Estimates for ideal, clean interfaces

We ran surrogate r2SCAN+rVV10 on Pb (001) bonded to CaCO₃ (101̄4) (remark: this method failed a lab check: a work of adhesion's change between two substrates) and found that its interface separation energy is 0.3 J/m^2.

We ran surrogate r2SCAN+rVV10 on NiAl(110) on TiO2(110) (brookite structure) (remark: this method failed a lab check: a work of adhesion's change between two substrates) and found that its interface separation energy is 0.8 J/m^2.

When hexagonal Li₃As (0001) on top of trigonal SrZn₂As₂ (0001) is calculated with surrogate r2SCAN+rVV10, the work of separation per unit area is 1.4 J/m^2.

When hexagonal WN (101̄0) on top of orthorhombic KO (110) is calculated with surrogate r2SCAN+rVV10 (remark: this method failed a lab check: work of separation), the work of separation per unit area is 0.7 J/m^2.

We ran surrogate r2SCAN+rVV10 on hexagonal LaZn₅ (112̄1) on top of AlB2-type YbSi₂ (112̄0) and found that its work of separation per unit area is 1.8 J/m^2.

We ran surrogate r2SCAN+rVV10 on fcc Pb (100) on top of WC-type MoP (101̄0) and found that its work of separation per unit area is 1.3 J/m^2.

When tetragonal W₂B (101) on top of zircon-type CaCrO₄ (101) is calculated with surrogate r2SCAN+rVV10 (remark: this method failed a lab check: work of separation), the work of separation per unit area is 2.1 J/m^2.

We ran surrogate r2SCAN+rVV10 on delafossite PtCoO₂ (0001) on top of cubic ZrMo₂ (111) and found that its work of separation per unit area is 7.1 J/m^2.

When cubic LuRh₂ (111) on top of L12 VRh₃ (111) is calculated with surrogate r2SCAN+rVV10, the work of separation per unit area is 4.7 J/m^2.

When cubic RhSi (111) on top of rhombohedral CaPtF₆ (011̄2) is calculated with surrogate r2SCAN+rVV10 (remark: this method failed a lab check: work of separation), the work of separation per unit area is 0.9 J/m^2.

When hexagonal Hf (0001) on top of α-CdP₂ (100) is calculated with surrogate r2SCAN+rVV10 (remark: this method failed a lab check: work of separation), the work of separation per unit area is 2.2 J/m^2.

We ran surrogate r2SCAN+rVV10 on P63/mmc ZrNi3(0001) on P63/mcm Ta5N6(0001) and found that its work of separation per unit area is 3.6 J/m^2.

We ran surrogate r2SCAN+rVV10 on orthorhombic CaZrO₃ (010) on top of monoclinic Y₂MoO₆ (100) and found that its work of separation per unit area is 1.6 J/m^2.

We ran surrogate r2SCAN+rVV10 on cubic SrHg (100) on top of δ-NbN (100) and found that its work of separation per unit area is 1.3 J/m^2.

When fcc Al (111) on top of monoclinic CuAl (101̄) is calculated with surrogate r2SCAN+rVV10, the work of separation per unit area is 2.1 J/m^2.

When cubic BaMoO₃ (100) on top of cubic MgAg (110) is calculated with surrogate r2SCAN+rVV10, the work of separation per unit area is 1.4 J/m^2.